Calculated results with some random noise added

| crystal | system | theory | energy barrier for three-dimensional migration [eV] |
|---|---|---|---|
| gallium phosphide | platinum diffusing interstitially, q = 0 | approximate r2SCAN | 0.02 |